Rough figures, taken from calculations and perturbed at random

approximate HSE06 hybrid DFT predicts that substitutional Mo on the In site in bixbyite In2O3 (space group Ia-3) has a (2+/3+) defect level above the top of the valence band of 1.91 eV.
approximate HSE06 hybrid DFT predicts that P on Ge's site next to a vacancy of Si in zinc-blende SiGe (space group F-43m) (an ordered alloy) has a (2−/−) defect level above the top of the valence band of 0.16 eV.
approximate HSE06 hybrid DFT predicts that substitutional Ge on the Si site complexed with substitutional Al on the Si site in 4H-SiC has a (−/0) defect level above the top of the valence band of -0.02 eV.
approximate HSE06 hybrid DFT gives a missing S atom in zinc blende ZnS a (2−/−) defect level above the top of the valence band of 3.41 eV.
approximate HSE06 hybrid DFT gives a missing B atom complexed with substitutional C on the N site in h-BN (space group P63/mmc) (remark: C_N–v_B(+2) can rearrange into a lower defect; C_N–v_B(+1) can rearrange into a lower defect; C_N–v_B can rearrange into a lower defect) a (+/2+) defect level above the top of the valence band of 3.01 eV.
approximate HSE06 hybrid DFT predicts that substitutional N on the O site complexed with substitutional In on the Sn site in romarchite (SnO) has a (−/0) defect level above the top of the valence band of -0.31 eV.
approximate HSE06 hybrid DFT predicts that substitutional Zr on the La site complexed with substitutional Al on the La site in hexagonal La2O3 (remark: the host may rearrange around Al_La–Zr_La(+2)) has a (+/2+) defect level above the top of the valence band of 0.15 eV.
approximate HSE06 hybrid DFT predicts that B on Si's site next to In on Si's site in diamond cubic Si (space group Fd-3m) has a (2−/−) defect level above the top of the valence band of 0.36 eV.
approximate HSE06 hybrid DFT predicts that H at an interstitial site complexed with substitutional Sc on the Ga site in hexagonal GaN has a (−/+) defect level above the top of the valence band of 2.98 eV.
approximate HSE06 hybrid DFT gives O at an interstitial site complexed with a missing Si atom in beta-Si3N4 (space group P63/m) (remark: v_Si–O_i(+2) can rearrange into a lower defect; v_Si–O_i(0) can rearrange into a lower defect; v_Si–O_i can rearrange into a lower defect) a (0/2+) defect level above the top of the valence band of 1.23 eV.
approximate HSE06 hybrid DFT predicts that substitutional Ta on the Hf site complexed with substitutional Si on the Hf site in monoclinic ordered Hf0.5Zr0.5O2 (space group Pc) (an ordered alloy) (remark: some electrons of Si_Hf–Ta_Hf(-2) may be the host's own; some electrons of Si_Hf–Ta_Hf(-4) may be the host's own; Si_Hf–Ta_Hf(-4) may not be converged) has a (4−/2−) defect level above the top of the valence band of 5.59 eV.
approximate HSE06 hybrid DFT gives a missing O atom complexed with substitutional La on the Zr site in zircon (ZrSiO4) a (+/2+) defect level above the top of the valence band of 0.15 eV.
approximate HSE06 hybrid DFT gives N at an interstitial site complexed with substitutional Sn on the Hf site in monoclinic HfO2 a (3−/−) defect level above the top of the valence band of 4.07 eV.
approximate HSE06 hybrid DFT gives a missing Zn atom complexed with substitutional Na on the Zn site in B4 ZnO (remark: the host may rearrange around Na_Zn–v_Zn(0)) a (2−/0) defect level above the top of the valence band of 0.79 eV.
approximate HSE06 hybrid DFT predicts that O at an interstitial site complexed with H at an interstitial site in Ge-I (remark: at or just beyond a band edge in HSE06) has a (−/+) defect level above the top of the valence band of 0.72 eV.
approximate HSE06 hybrid DFT gives a missing O atom complexed with substitutional In on the Sn site in rutile SnO2 (space group P42/mnm) (remark: at or just beyond a band edge in HSE06) a (−/+) defect level above the top of the valence band of 2.71 eV.
approximate HSE06 hybrid DFT predicts that substitutional S on the O site complexed with substitutional Fe on the Ga site in monoclinic Ga2O3 has a (−/0) defect level above the top of the valence band of 3.29 eV.
approximate HSE06 hybrid DFT gives F at an interstitial site complexed with substitutional Mg on the Zn site in monoclinic ZnGaInO4 (space group P2/m) (an ordered alloy) (remark: Mg_Zn–F_i(+1) can rearrange into a lower defect; Mg_Zn–F_i can rearrange into a lower defect; the host may rearrange around Mg_Zn–F_i(+1)) a (+/2+) defect level above the top of the valence band of -0.26 eV.
approximate HSE06 hybrid DFT predicts that substitutional Hf on the Al site complexed with substitutional C on the Al site in alpha-Al2O3 (remark: C_Al–Hf_Al(0) has rearranged away from the named sites; C_Al–Hf_Al(-2) has rearranged away from the named sites) has a (2−/0) defect level above the top of the valence band of 5.49 eV.
approximate HSE06 hybrid DFT gives substitutional Sn on the Si site complexed with substitutional Mg on the Si site in quartz (SiO2) (space group P3221) a (2−/−) defect level above the top of the valence band of 3.08 eV.